Machine-learning estimates, not calculations

Compound & Functional & Remark & Work of separation per unit area [J m⁻²] \\
\hline
cubic AlP(110) covered by cubic KCl(110) & ML-predicted r²SCAN+rVV10 & - & 0.4 \\
orthorhombic BaTiO$_{3}$(010) covered by hexagonal TiSe(10$\bar{1}$0) & ML-predicted r²SCAN+rVV10 & this method failed a lab check: work of separation & 1.2 \\
rhombohedral B$_{13}$C$_{2}$(0001) covered by tetragonal MoO$_{2}$(100) & ML-predicted r²SCAN+rVV10 & - & 4 \\
Fm-3m HfB12(100) on Fm-3m LaMg3(100) & ML-predicted r²SCAN+rVV10 & - & 3.2 \\
perovskite NdScO$_{3}$(101) covered by tetragonal NdOBr(001) & ML-predicted r²SCAN+rVV10 & - & 0.6 \\
tetragonal Sr$_{2}$TiO$_{4}$(110) covered by cubic Ca(111) & ML-predicted r²SCAN+rVV10 & this method failed a lab check: work of separation & 1.3 \\
rhombohedral RbTbS$_{2}$(10$\bar{1}$1) covered by hexagonal WN(10$\bar{1}$0) & ML-predicted r²SCAN+rVV10 & this method failed a lab check: work of separation & 0.3 \\
C40 NbGe$_{2}$(0001) covered by hexagonal Nb$_{2}$GaC(0001) & ML-predicted r²SCAN+rVV10 & - & 4.4 \\
cubic KCl(100) covered by α-Ti$_{3}$SiC$_{2}$(0001) & ML-predicted r²SCAN+rVV10 & this method failed a lab check: work of separation & 0.2 \\
tetragonal PtS(100) covered by trigonal CaMg$_{2}$N$_{2}$(0001) & ML-predicted r²SCAN+rVV10 & - & 2.2 \\
marcasite-type NiSb$_{2}$(101) covered by trigonal Ni$_{2}$In$_{3}$(01$\bar{1}$1) & ML-predicted r²SCAN+rVV10 & - & 1.6 \\
monoclinic Bi$_{2}$O$_{3}$(10$\bar{1}$) covered by cubic ScSe(100) & ML-predicted r²SCAN+rVV10 & this method failed a lab check: work of separation & 0.8 \\
β′-NbRu(101) covered by tetragonal TiAl(110) & ML-predicted r²SCAN+rVV10 & - & 4 \\
bcc V(110) covered by tetragonal Ir$_{3}$Si(110) & ML-predicted r²SCAN+rVV10 & - & 6.6 \\
orthorhombic PdSi(101) covered by hexagonal Ru(0001) & ML-predicted r²SCAN+rVV10 & - & 3.7 \\
tetragonal ZrO$_{2}$(001) covered by orthorhombic Ru$_{2}$Si(001) & ML-predicted r²SCAN+rVV10 & this method failed a lab check: work of separation & 1.5 \\